Predictions of a model fitted to DFT for real and hypothetical materials (not simulated directly)

Calculations on AlBF$_4$ (No. 62) with ML-DFT-HSE06 yield a high-frequency dielectric constant of 2.05.
With ML-DFT-r2SCAN, we obtain for SrAlGaTe$_4$ (No. 198) an electronic dielectric permittivity ε$_{el}$ (r2SCAN meta-GGA) of 7.29.
With ML-DFT-HSE06, we obtain for SrBe$_2$F$_8$ (No. 97) a high-frequency dielectric constant of 1.89.
With ML-DFT-r2SCAN, we obtain for Rb$_2$Ni$_2$PtSe$_4$ (No. 69) an electronic dielectric permittivity ε$_{el}$ (r2SCAN meta-GGA) of 7.26.
With ML-r2SCAN+U and HSE06, we obtain for SrBe$_3$Fe$_2$Sb$_4$O$_{16}$ (No. 8) a high-frequency dielectric constant of 3.71.
Calculations on Cs$_2$PaSe$_3$ (No. 12) with ML-DFT-r2SCAN yield a high-frequency dielectric constant of 4.71.
Calculations on Li$_2$GeTe$_2$S (No. 36) with ML-r2SCAN and r2SCAN+rVV10 yield a high-frequency dielectric constant of 6.35.
Calculations on Na$_4$RuH$_6$ (No. 167) with ML-DFT-r2SCAN yield a high-frequency dielectric constant of 3.49.
Calculations on Na$_3$Ga$_3$W$_2$O$_{12}$ (No. 230) with ML-DFT-r2SCAN yield an electronic dielectric permittivity ε$_{el}$ (r2SCAN meta-GGA) of 3.87.
Calculations on Fr$_5$SiO$_4$(OH) (No. 12) with ML-DFT-r2SCAN yield a high-frequency dielectric constant of 3.13.
With ML-DFT-r2SCAN, we obtain for CH$_2$O$_2$F$_2$ (No. 15) a high-frequency dielectric constant of 2.01.
With ML-DFT-r2SCAN, we obtain for PtNb$_2$O$_6$ (No. 14) an electronic dielectric permittivity ε$_{el}$ (r2SCAN meta-GGA) of 7.80.
Calculations on Li$_6$LaAs$_3$ (No. 62) with ML-DFT-HSE06 yield a high-frequency dielectric constant of 8.6.
With ML-HSE06, on the structure from r2SCAN, we obtain for AlNbTeO$_6$ (No. 4) a high-frequency dielectric constant of 4.30.
Calculations on Cu$_2$SnF$_8$ (No. 12) with ML-DFT-HSE06 yield a high-frequency dielectric constant of 2.33.
With ML-DFT-r2SCAN, we obtain for AgGa5Se8 (Amm2) a high-frequency dielectric constant of 7.11.
With ML-r2SCAN and PBEsol+U, we obtain for AgCrHfSe4 (Cm) a high-frequency dielectric constant of 12.9.
With ML-DFT-HSE06, we obtain for Bi$_2$Fe$_2$O$_5$ (No. 9) a high-frequency dielectric constant of 6.06.
With ML-DFT-r2SCAN, we obtain for Ag$_6$O(SO$_3$)$_2$ (No. 166) an electronic dielectric permittivity ε$_{el}$ (r2SCAN meta-GGA) of 4.57.
With ML-DFT-HSE06, we obtain for Li$_4$Zn$_2$SiGeSe$_8$ (No. 140) a high-frequency dielectric constant of 5.28.
With ML-r2SCAN and HSE06, we obtain for MnS (No. 216) a high-frequency dielectric constant of 4.92.
With ML-DFT-HSE06, we obtain for Ag2CdSnSe4 (I-42m) a high-frequency dielectric constant of 7.75.
Calculations on Ca2Cu2S3 (C2/m) with ML-DFT-r2SCAN yield an electronic dielectric permittivity ε$_{el}$ (r2SCAN meta-GGA) of 6.50.
Calculations on AgAlGeS$_4$ (No. 82) with ML-DFT-r2SCAN yield a high-frequency dielectric constant of 5.40.